Estimated by a model fitted to DFT

Task: estimate the ML-HSE06 result for the P_Hf-Re_Hf pair in monoclinic HfO2 [P21/c] (remark: shallow levels aren't counted).
Answer: thermodynamic charge transition level (-3/-4) from the valence band 5.3 eV

Q: What does ML-HSE06 give for a nearest-neighbor pair of W at a Zr site and substitutional Hf on the Zr sublattice in baddeleyite (ZrO2) (remark: shallow levels aren't counted)?
A: The location of ε(+2/+1) above the valence band edge is 2.94 eV.

Q: What does ML-estimated HSE06 give for a complex of P occupying one O site and Ba at a site normally held by Ti at nearest-neighbour separation in anatase TiO2 (remark: shallow levels aren't counted)?
A: The 0/-1 level, VBM-referenced is 3 eV.

Task: estimate the surrogate HSE06 result for B on Hf's site next to C on Hf's site in hafnon (HfSiO4) (remark: shallow levels aren't counted).
Answer: ε(-6/-7) referenced to the valence band edge 7.22 eV

Q: What does surrogate HSE06 give for the Li_Si-H_i complex in α-quartz SiO2 (remark: shallow levels aren't counted)?
A: The ε(0/-1) referenced to the valence band edge is 2.58 eV.

Q: What does ML-HSE06 give for the Li_Al-Be_i complex in alpha-Al2O3 [R-3c] (remark: shallow levels aren't counted)?
A: The ε(+1/0) − E_V is 0.65 eV.

Task: estimate the ML-estimated HSE06 result for an extra Be atom between lattice sites adjacent to the Fe_i defect in cubic BN (remark: shallow levels aren't counted).
Answer: E(0/-1) − E_VBM 5.5 eV

Q: What does ML-predicted HSE06 give for one Be atom in place of a host Si atom with interstitial Na as its nearest neighbour in orthorhombic Si2N2O (remark: shallow levels aren't counted)?
A: The 0/-1 level relative to the VBM is 1.02 eV.